Estimated by a model fitted to DFT

Formula & System & Method & Pairing energy ((Si$_{C}$-Te$_{C}$)$^{×}$ formed from Si$_{C}^{×}$ + Te$_{C}^{×}$, positive if bound) [eV] \\
\hline
4H-silicon carbide & Te$_{C}$-Si$_{C}$ & ML-HSE & 0.03 \\